These calculated values have been blurred a little, so none is exact.

In approximate hybrid DFT (HSE06), the metastable Ec − ε(0/-1) associated with Nb on Zr's site next to Sr on Zr's site in monoclinic ZrO2 (P21/c) is 4.26 eV.
Approximate hybrid DFT (HSE06) puts the metastable Ec − ε(+1/0) for the Sr–H complex (Sr_Zr–Hᵢ) in monoclinic ZrO₂ (remark: the host may rearrange around Sr_Zr–H_i(+1)) at 3.66 eV.
The approximate hybrid DFT (HSE06) result for the metastable Ec − ε(-1/-2) of the Mg–Si complex (MgSc–SiSc) in C-type Sc₂O₃ is 0.68 eV.
Evaluating the metastable Ec − ε(0/-1) for the B–H complex (B_Si–Hᵢ) in sinoite (Si₂N₂O) with approximate hybrid DFT (HSE06) gives 0.54 eV.
For the F–H complex (F_O–Hᵢ) in hafnon (HfSiO₄), we find the approximate hybrid DFT (HSE06) metastable Ec − ε(0/-1) to be about 0.0 eV.
If approximate hybrid DFT (HSE06) is used for the C–F complex (CSi–FC) in 4H-SiC, the resulting metastable Ec − ε(-2/-3) is about -0.32 eV.
With approximate hybrid DFT (HSE06), the metastable Ec − ε(-2/-3) for P incorporated on the Si sublattice (PSi) in zircon (ZrSiO₄) (remark: some electrons of P_Si(-3) may be the host's own) is 1.08 eV.
Our approximate hybrid DFT (HSE06) estimate of the metastable Ec − ε(-1/-2) for the Sr–vacancy complex (SrLa–VLa) in hexagonal La₂O₃ (remark: the host may rearrange around Sr_La–v_La(-2)) is about 4.09 eV.
Note on the C–W complex (CO–WHf) in ordered Hf₀.₅Zr₀.₅O₂ (Pc, No. 7, an ordered alloy): metastable Ec − ε(+2/+1) with approximate hybrid DFT (HSE06) is about 2.4 eV.
Using approximate hybrid DFT (HSE06), we find that the metastable Ec − ε(-1/-2) for S on O's site next to a vacancy of Ga in beta-Ga2O3 (C2/m) (remark: S_O–v_Ga can rearrange into a lower defect) is about 1.0 eV.
The metastable Ec − ε(0/-1) for interstitial H next to interstitial H in monoclinic HfO2 (P21/c), according to approximate hybrid DFT (HSE06), is 0.01 eV.
The metastable Ec − ε(0/-1) obtained with approximate hybrid DFT (HSE06) for P on Si's site next to a vacancy of Si in ZrSiO4 (I41/amd) (remark: P_Si–v_Si can rearrange into a lower defect) is 3.43 eV.
Next is the O–P complex (ON–PSi) in β-Si₃N₄, where approximate hybrid DFT (HSE06) puts the metastable Ec − ε(+2/+1) at 3.23 eV.
For a system consisting of the C–F complex (CO–FO) in monoclinic ZrO₂ (P2₁/c, No. 14) (remark: C_O–F_O(+7) may not be converged), the approximate hybrid DFT (HSE06) metastable Ec − ε(+7/+6) is about 1.84 eV.
Property: metastable Ec − ε(+1/0); system: the C–O complex (C_Al–Oᵢ) in sapphire (Al₂O₃); approximate hybrid DFT (HSE06) value: 4.66 eV.
